Crystal	Space group	Theory	Result
Y4TiS3	P2/c	ML-r2SCAN	elastic tensor component C12 46 GPa
TiAuB	Imma	ML-r2SCAN	interband ε2 at 2 eV 19.0